Formula & Method & Unrelaxed work of separation [J/m²] \\
\hline
ML GaSe contacted by ZrSiSe & ML-r²SCAN+rVV10 & 0.26 \\
ML antimonene contacted by Sn(100) & ML-r²SCAN+rVV10 & 0.44 \\